Estimated by a model fitted to DFT

When tetragonal WSi2(110) on top of cubic BaF2(111) is calculated with estimated r²SCAN+rVV10 (remark: this method failed a lab check: work of separation), the W_sep is 1.07 J/m^2. When rhombohedral Sr3V2O8(0001) on top of tetragonal CuInS2(103) is calculated with estimated r²SCAN+rVV10, the W_sep is 0.73 J/m^2. When cubic Bi2Ru2O7(111) on top of rhombohedral Bi2Te3(0001) is calculated with estimated r²SCAN+rVV10 (remark: this method failed a lab check: work of separation), the W_sep is 0.53 J/m^2. We ran estimated r²SCAN+rVV10 on cubic TmAu(110) on top of hexagonal Ti2AlN(0001) and found that its W_sep is 3.23 J/m^2.